These calculated values have been blurred a little, so none is exact.

Question: For C on Ga's site next to interstitial H in wurtzite GaN (P63mc), what is the binding energy (positive if they attract) (between neutral defects) in approximate HSE06? Answer: about 4.32 eV.
What does approximate HSE06 give for the binding energy (positive if they attract) (between neutral defects) of a substitutional Zn impurity at the In site paired with F in an interstitial position (Zn_In–F_i) in cubic In2O3 (remark: Zn_In–F_i(0) can rearrange into a lower defect; the host may rearrange around Zn_In–F_i(0); Zn_In–F_i can rearrange into a lower defect; F_i can rearrange into a lower defect)? about 0.2 eV.
The short answer is that the approximate HSE06 binding energy (positive if they attract) (between neutral defects) for a vacancy of S next to a vacancy of S in 2H-MoS2 (P63/mmc) is 0.54 eV.
For a substitutional Be impurity at the In site paired with a substitutional C impurity at the P site (Be_In–C_P) in zinc-blende InP, we find the approximate HSE06 binding energy (positive if they attract) (between neutral defects) to be about -0.36 eV.
Checked the approximate HSE06 binding energy (positive if they attract) (between neutral defects) for a substitutional In impurity at the Zn site paired with a Zn monovacancy (In_Zn–V_Zn) in zinc-blende ZnSe (F-43m, #216) and got about 1.9 eV.
Evaluating the binding energy (positive if they attract) (between neutral defects) for a substitutional Hf impurity at the Al site paired with a substitutional Hf impurity at the Al site (Hf_Al–Hf_Al) in corundum (Al2O3) with approximate HSE06 gives about 1.33 eV.
The approximate HSE06 prediction for the binding energy (positive if they attract) (between neutral defects) of Al on Zr's site next to N on O's site in HfZrO4 (Pc, an ordered alloy) is 2.05 eV.
Evaluating the binding energy (positive if they attract) (between neutral defects) for a substitutional Cl impurity at the S site paired with H in an interstitial position (Cl_S–H_i) in molybdenite (MoS2) (P6_3/mmc, #194) with approximate HSE06 gives 0.42 eV.
In this work, the binding energy (positive if they attract) (between neutral defects) for Mg on Zn's site next to interstitial Zn in wurtzite ZnO (P63mc) (remark: Mg_Zn–Zn_i(+2) has rearranged away from the named sites) at the approximate HSE06 level is about 0.4 eV.
The entry for a substitutional Ta impurity at the Hf site paired with a substitutional Zr impurity at the Hf site (Ta_Hf–Zr_Hf) in HfO2 (Pca2_1, #29) records the approximate HSE06 binding energy (positive if they attract) (between neutral defects) as about -0.39 eV.
The binding energy (positive if they attract) (between neutral defects) obtained with approximate HSE06 for Al on Ga's site next to In on Ga's site in beta-Ga2O3 (C2/m) is about 0.12 eV.
Method: approximate HSE06; property: binding energy (positive if they attract) (between neutral defects); structure: Ge on Si's site next to Se on Si's site in diamond cubic Si (Fd-3m); value: about 0.09 eV.
The approximate HSE06 binding energy (positive if they attract) (between neutral defects) for a substitutional Cl impurity at the O site paired with a Zr monovacancy (Cl_O–V_Zr) in m-ZrO2 (remark: Cl_O–v_Zr(0) can rearrange into a lower defect; the host may rearrange around Cl_O–v_Zr(0); Cl_O–v_Zr can rearrange into a lower defect; the host may rearrange around v_Zr(0); v_Zr can rearrange into a lower defect) is 5.45 eV.
For a vacancy of C next to interstitial H in 3C-SiC (F-43m), approximate HSE06 gives the binding energy (positive if they attract) (between neutral defects) as about 3.1 eV.
What does approximate HSE06 give for the binding energy (positive if they attract) (between neutral defects) of a substitutional Li impurity at the Zn site paired with a substitutional Mg impurity at the Zn site (Li_Zn–Mg_Zn) in InGaZnO4 (P2/m, #10, ordered arrangement of the alloy atoms)? -0.05 eV.
Based on approximate HSE06, the binding energy (positive if they attract) (between neutral defects) for a substitutional Be impurity at the Si site paired with a substitutional F impurity at the C site (Be_Si–F_C) in 4H-SiC is estimated at about 6.2 eV.
